A fitted model's guesses for real and hypothetical materials (not simulated directly)

Crystal & Space group & System & Functional & γ_surf [J m⁻²] \\
\hline
tetragonal Be₂CoH₅ & I4, No. 79 & (112) surface plane & ML-r2SCAN meta-GGA & 0.41 \\